Properties predicted by machine learning for materials that may not exist:

Compound, Space group, Functional, Surface energy σ [J m-2]
intermetallic LiGa(201) slab, P4/mmm, ML-r²SCAN+rVV10, 0.9